Machine-learning estimates, not calculations

We ran surrogate r2SCAN+rVV10 on AlSb (110) [F-43m] grown on Cu3AsS4 (010) [Pmn21] and found that its separation work is 0.9 J/m².

We ran surrogate r2SCAN+rVV10 on CaZrO3 (010) [Pnma] grown on KMgF3 (100) [Pm-3m] and found that its separation work is 1.97 J/m².

We ran surrogate r2SCAN+rVV10 on NbGe2 (10-11) [P6222] grown on Ga2O3 (01-12) [R-3c] (remark: this method failed a lab check: work of separation) and found that its separation work is 1.47 J/m².

We ran surrogate r2SCAN+rVV10 on CuMnAs (100) [P4/nmm] grown on TaAs (001) [I41md] and found that its separation work is 3.46 J/m².

When FePd (101) [P4/mmm] grown on NaScO2 (10-14) [R-3m] is calculated with surrogate r2SCAN+rVV10 (remark: this method failed a lab check: work of separation), the separation work is 0.79 J/m².

When Fm-3m Fe3Si(110) on R-3m Ba3As2O8(0001) is calculated with surrogate r2SCAN+rVV10 (remark: this method failed a lab check: work of separation), the separation work is 0.31 J/m².

We ran surrogate r2SCAN+rVV10 on LiTl (100) [Pm-3m] grown on NbAs2 (20-1) [C2/m] and found that its separation work is 1.85 J/m².

We ran surrogate r2SCAN+rVV10 on V3S (110) [I-42m] grown on TiC (100) [Fm-3m] and found that its separation work is 4.04 J/m².

We ran surrogate r2SCAN+rVV10 on TmMg (100) [Pm-3m] grown on ZrO2 (110) [Fm-3m] (remark: this method failed a lab check: work of separation) and found that its separation work is 2.14 J/m².

When Mg (0001) [P63/mmc] grown on PbTe (111) [Fm-3m] is calculated with surrogate r2SCAN+rVV10 (remark: this method failed a lab check: work of separation), the separation work is 0.52 J/m².

We ran surrogate r2SCAN+rVV10 on GaSb (100) [F-43m] grown on SiSe2 (010) [Ibam] and found that its separation work is 0.4 J/m².

When RbAu (110) [Pm-3m] grown on Cu3TaTe4 (110) [P-43m] is calculated with surrogate r2SCAN+rVV10, the separation work is 1.02 J/m².

When I41md TaAs(101) on Pnnm PtGe2(110) is calculated with surrogate r2SCAN+rVV10, the separation work is 1.8 J/m².

We ran surrogate r2SCAN+rVV10 on CdTe (100) [F-43m] grown on ZrO2 (11-1) [P21/c] and found that its separation work is 0.42 J/m².

We ran surrogate r2SCAN+rVV10 on Nb2AlC (10-10) [P63/mmc] grown on DyH2 (111) [Fm-3m] and found that its separation work is 1.68 J/m².

When RuO2 (100) [P42/mnm] grown on SrPd5 (10-10) [P6/mmm] is calculated with surrogate r2SCAN+rVV10, the separation work is 2.41 J/m².